# Predictions of a model fitted to DFT for known or invented materials

ML-r2SCAN on a learned potential's paths gives interstitial Ag diffusion in AgAu$_2$ intermetallic [Pa-3, no. 205] (path: the easiest) a migration energy ΔE$_m$ of 0.09 eV. ML-HSE06+SOC predicts that the HgZnSe (31.25% Hg)/ZnSe interface on InP(110) (remark: this method failed a lab check) has a valence band lineup (first layer measured from the second layer) of 0.12 eV. ML-DFT (r2SCAN) predicts that CuMnScSe$_3$ (copper manganese scandium selenide) [P2$_1$/m, no. 11] has an electron effective mass m* of 0.86 m0. ML-DFT (r2SCAN) gives Co$_2$O$_{11}$P$_2$ScTa [C2/m, no. 12] an electron effective mass m* of 6.3 m0. an ML model of the study of adsorption in HSE06 (starting from r2SCAN's structures) predicts that the (132) surface of Fe5MnAl6 [Cmmm] has a H adsorption energy (HSE06) of -0.66 eV. ML-DD-RSH-CAM gives a Nb atom occupying a Ti lattice site in SnTiO$_4$ (tin titanium oxide) [P-1, no. 2] (remark: further charges may be stable) a (1+/0) CTL above the VBM of 4.24 eV. ML-hybrid DFT (HSE06) gives SrCo2(HPO3)3 [Cm] a high-frequency dielectric constant ε$_∞$ of 2.83. ML-r2SCAN+rVV10 predicts that RbSb$_3$Se$_5$ [P2$_1$/c, no. 14] has a static dielectric constant of 31.1.